Estimates for ideal, clean interfaces

Calculations on Fddd TiSi2 (001)/P4/mmm MnPt (001) with ML-estimated r2SCAN+rVV10 yield a work of interfacial separation of 3.59 J/m2. Calculations on P-6m2 MoC (10-11)/R-3m RbLaO2 (10-14) with ML-estimated r2SCAN+rVV10 (remark: this method failed a lab check: work of separation) yield a work of interfacial separation of 0.91 J/m2. Calculations on Fm-3m Na2Se (110)/I-42d AgAlTe2 (101) with ML-estimated r2SCAN+rVV10 yield a work of interfacial separation of 0.62 J/m2. With ML-estimated r2SCAN+rVV10, we obtain for Fd-3m MgAl2O4 (110)/Fm-3m Li2Se (110) a work of interfacial separation of 1.24 J/m2. Calculations on P-3m1 MgI2 (0001)/Fm-3m BaF2 (111) with ML-estimated r2SCAN+rVV10 yield a work of interfacial separation of 0.25 J/m2. Calculations on P6_3mc ZnO (0001)A/Fm-3m Ar (111) with ML-estimated r2SCAN+rVV10 yield a work of interfacial separation of 0.06 J/m2. With ML-estimated r2SCAN+rVV10, we obtain for P4/mmm CoPt (001)/I4/mcm Ta2B (211) a work of interfacial separation of 5.62 J/m2. Calculations on P6/mmm TiB2 (0001)/P2_1/m Ir4Si5 (001) with ML-estimated r2SCAN+rVV10 yield a work of interfacial separation of 5.08 J/m2. With ML-estimated r2SCAN+rVV10, we obtain for Im-3m Mo(111) on P21/c BaO2H2(001) (remark: this method failed a lab check: work of separation) a work of interfacial separation of 1.13 J/m2. With ML-estimated r2SCAN+rVV10, we obtain for F-43m LiZnN(110) on P2/c InTaO4(010) a work of interfacial separation of 1.44 J/m2. With ML-estimated r2SCAN+rVV10, we obtain for Ni(111) on Ti-ended Ti5Si3(0001) (Mn5Si3 structure) (remark: this method has passed no lab check, and failed one on pairs that react) a work of separation (WoS) of 3.79 J/m2. With ML-estimated r2SCAN+rVV10, we obtain for F-43m GaAs (100)/Fm-3m Li2Te (111) a work of interfacial separation of 0.52 J/m2.